Compound & Symmetry & System & Method & Remark & Result \\
\hline
Al0.25Ga0.75As0.6875Sb0.3125/AlAs0.6875Sb0.3125 on InP(001) & - & - & ML-HSE06 + spin-orbit coupling & this method failed a lab check & electron barrier from the first layer into the second 0.2 eV \\
tetragonal Ru$_{4}$CaB$_{4}$(210) surface & No. 86 & - & ML-r²SCAN & - & work function 4.4 eV \\
amorphous Al$_{2}$O$_{3}$ with a Hf$_{3}$Sb metal gate & - & - & ML-r²SCAN & a learned potential made the glass; this method failed a lab check & effective work function 3.7 eV \\
monolayer WSi2N4 on NbC(100) & - & - & ML-r2SCAN+rVV10 with HSE06 band edges & this method failed a lab check & electron barrier 0.5 eV \\
orthorhombic FeNaF$_{3}$ & No. 62 & absolute temperature 300 K & ML-r2SCAN+U & - & isotopically pure lattice thermal conductivity 2.1 W/(m K) \\
trigonal Au$_{2}$Ge(2$\bar{1}$$\bar{1}$1) surface & No. 147 & - & ML-r²SCAN & - & work function 4.8 eV \\
bilayer of MgAl$_{2}$Se$_{4}$ & - & - & ML-r2SCAN+rVV10 & this method failed a lab check & work of separation 0.23 J/m² \\
LiSm2YTe5 & P2/c & interstitial Te, in the growth that favours it most & ML-r2SCAN with HSE06 band edges & further charges may be stable & formation energy with Fermi level in mid gap 1.7 eV \\